Estimates for ideal, clean interfaces

Task: estimate the ML-r2SCAN+rVV10 result for the hexagonal WN(10-10)/rhombohedral CuInO2(11-20) interface (remark: this method failed a lab check: work of separation).
Answer: work of separation (WoS) 1 J/m²

Q: What does ML-r2SCAN+rVV10 give for the fcc Pt(110)/tetragonal AgInS2(110) interface (remark: this method failed a lab check: work of separation)?
A: The work of separation (WoS) is 2.2 J/m².

Q: What does ML-r2SCAN+rVV10 give for the C40 TaGe2(10-11)/orthorhombic YGe(001) interface?
A: The work of separation (WoS) is 2 J/m².

Q: What does ML-r2SCAN+rVV10 give for the Mn5Si3-type Y5Si3(10-10)/B2 TiRe(110) interface?
A: The work of separation (WoS) is 3.9 J/m².